Within ML-r²SCAN+rVV10, C<sub>11</sub>H<sub>11</sub>NO<sub>5</sub>Fe (space group P2<sub>1</sub>, monoclinic) is found to have an E<sub>form</sub> of -0.38 eV per atom.